Estimates for ideal, clean interfaces

At the estimated r2SCAN+rVV10 level, tetragonal FePt(001) deposited on hexagonal Os(0001) shows a work of separation (WoS) of 5.48 J m-2.

At the estimated r2SCAN+rVV10 level, P-6m2 LiPd(10-11) on I4/mcm Zr2Ni(211) shows a work of separation (WoS) of 2.85 J m-2.

According to estimated r2SCAN+rVV10, monoclinic In2Ge2O7(010) deposited on cubic BaTe(100) has a work of separation (WoS) of 1.14 J m-2.

At the estimated r2SCAN+rVV10 level, cubic NdCd(111) deposited on cubic YbIn(110) shows a work of separation (WoS) of 1.82 J m-2.

At the estimated r2SCAN+rVV10 level, tetragonal CoSn2(110) deposited on cubic TiIr3(100) shows a work of separation (WoS) of 3.43 J m-2.

According to estimated r2SCAN+rVV10, GaSe(0001) (P6_3/mmc) deposited on rhombohedral RbErO2(10-14) has a work of separation (WoS) of 0.32 J m-2.

According to estimated r2SCAN+rVV10, a Cu(111) coating on CuAl2-type Ta2Si(112) (remark: this method has passed no lab check, and failed one on pairs that react) has an interfacial cleavage energy of 3.53 J m-2.

At the estimated r2SCAN+rVV10 level, cubic HfRu(110) deposited on cubic PtSn2(110) shows a work of separation (WoS) of 3.39 J m-2.

At the estimated r2SCAN+rVV10 level, Pm-3m CsAu(100) on Fm-3m MgO(100) shows a work of separation (WoS) of 0.39 J m-2.

At the estimated r2SCAN+rVV10 level, an Ir(111) coating on FeSi-type RhSi(110) (remark: this method has passed no lab check, and failed one on pairs that react) shows an interfacial cleavage energy of 3.89 J m-2.

According to estimated r2SCAN+rVV10, tetragonal W2B(001) deposited on cubic Cu(110) has a work of separation (WoS) of 4.19 J m-2.

According to estimated r2SCAN+rVV10, Fm-3m NbC(100) on Pnma CoB(110) has a work of separation (WoS) of 2.94 J m-2.

At the estimated r2SCAN+rVV10 level, rhombohedral PdCoO2(01-15) deposited on tetragonal RuO2(101) shows a work of separation (WoS) of 1.83 J m-2.

At the estimated r2SCAN+rVV10 level, InSe(0001) (P6_3/mmc) deposited on tetragonal Sr4As2O(001) shows a work of separation (WoS) of 0.44 J m-2.

At the estimated r2SCAN+rVV10 level, cubic CuAu3(100) deposited on orthorhombic SiSe2(010) (remark: this method failed a lab check: work of separation) shows a work of separation (WoS) of 0.61 J m-2.

At the estimated r2SCAN+rVV10 level, cubic Ac(111) deposited on orthorhombic CaTi2O4(010) shows a work of separation (WoS) of 1.98 J m-2.

According to estimated r2SCAN+rVV10, tetragonal FeNi(101) deposited on orthorhombic HfSi2(010) has a work of separation (WoS) of 4.19 J m-2.

According to estimated r2SCAN+rVV10, orthorhombic Sr2Si(001) deposited on tetragonal PbTiO3(100) has a work of separation (WoS) of 1.67 J m-2.

According to estimated r2SCAN+rVV10, hexagonal SrPd5(0001) deposited on trigonal Hf2N2S(0001) (remark: this method failed a lab check: work of separation) has a work of separation (WoS) of 2.21 J m-2.

According to estimated r2SCAN+rVV10, cubic Co2MnAl(100) deposited on cubic Ta(100) has a work of separation (WoS) of 4.53 J m-2.

According to estimated r2SCAN+rVV10, cubic PrHg(100) deposited on cubic SiGe(110) (remark: this method failed a lab check: work of separation) has a work of separation (WoS) of 2.74 J m-2.

According to estimated r2SCAN+rVV10, cubic SmRh(111) deposited on cubic PbF2(111) (remark: this method failed a lab check: work of separation) has a work of separation (WoS) of 1.89 J m-2.

At the estimated r2SCAN+rVV10 level, cubic CoAl(110) deposited on trigonal CaMg2Sb2(0001) (remark: this method failed a lab check: work of separation) shows a work of separation (WoS) of 1.6 J m-2.

At the estimated r2SCAN+rVV10 level, hexagonal NbB2(0001) deposited on cubic K(110) shows a work of separation (WoS) of 1.45 J m-2.